Estimated by a model fitted to DFT

SrO(100) (Fm-3m)/Pb2ZrTiO6(110) (I4mm) [perovskite (100)] junction / surrogate r2SCAN+rVV10 / W_sep 1.1 J m-2
Rh(111)/YTaO4(010) stack / surrogate r2SCAN+rVV10 (remark: this method failed a lab check: a work of adhesion's change between two substrates) / W_sep 1 J m-2
Sr2SnS4(100) (Ama2)/ScTaO4(110) (P2/c) junction / surrogate r2SCAN+rVV10 / W_sep 0.8 J m-2
P63/mmc Er(10-10) on I-4 Ti3Ge(101) / surrogate r2SCAN+rVV10 / W_sep 2.9 J m-2
Nb3B4(001) (Immm)/Ru(10-10) (P63/mmc) junction / surrogate r2SCAN+rVV10 / W_sep 5.3 J m-2
YGe(010) (Cmcm)/SrZrO3(001) (Pnma) junction / surrogate r2SCAN+rVV10 (remark: this method failed a lab check: work of separation) / W_sep 1.4 J m-2
YIr2(100) (Fd-3m)/KPrO2(0001) (R-3m) junction / surrogate r2SCAN+rVV10 (remark: this method failed a lab check: work of separation) / W_sep 0.7 J m-2
P63/mmc Sc2O2S(0001) on P42/nmc ZrO2(101) / surrogate r2SCAN+rVV10 / W_sep 2.7 J m-2
NbAs(103) (I41md)/Pt2Si(101) (I4/mmm) junction / surrogate r2SCAN+rVV10 / W_sep 2.1 J m-2
Hf2S(10-12) (P63/mmc)/Hf5Ge3(10-10) (P63/mcm) junction / surrogate r2SCAN+rVV10 / W_sep 3.5 J m-2
Li(100) (Im-3m)/TiGa3(112) (I4/mmm) junction / surrogate r2SCAN+rVV10 / W_sep 1.6 J m-2
F-43m ZnSe(100) on Fd-3m MgIn2S4(100) / surrogate r2SCAN+rVV10 / W_sep 1.4 J m-2